Within ML-DFT (r2SCAN), ordered Mg0.125Cd0.875InAgSe3 (space group Cm) is found to have a compression modulus of 49.4 GPa.

NaH18PdC12Br6 (space group P21/c) was studied in ML-r2SCAN+rVV10, where its effective mass of holes equals 4.0 m_e.

The interchange of one Y atom and one Se atom in YSnSe3 (space group Imm2) (charge: 0) was studied in ML-r2SCAN+rVV10, where its close anti-site pair energy equals 4.03 eV.

Within ML-DFT (r2SCAN), AgMg2InSe4 (space group Cm) is found to have an isotopically pure average lattice thermal conductivity at 300 K (r2SCAN, BTE) of 1.30 W m-1 K-1.

amorphous Mg24.9Y11.8Sr10.4O52.9 was studied in ML-DFT (r2SCAN) (remark: a learned potential made the glass), where its ε(0) equals 13.5.

The (100) surface of YRu2GeC (space group Cmcm) was studied in an ML model of the study of adsorption in HSE06 (starting from r2SCAN's structures), where its oxygen adsorption energy calculated with the HSE06 hybrid functional equals -1.36 eV.

Within ML-DFT (r2SCAN), Ca3Al3V2 (space group Cmcm) is found to have a compression modulus of 47.4 GPa.

ordered Hg0.4Zn0.6Te (space group P3221) was studied in ML-DFT (r2SCAN), where its electronic contribution to the dielectric constant from r2SCAN equals 10.3.